- SrPb4SeS4 (space group I4/m): ML-r²SCAN+rVV10 mean electron effective mass 0.25 electron masses
- La$_{3}$ThO$_{6}$I (space group Cm): ML-DFT (r2SCAN) mean electron effective mass 1.3 electron masses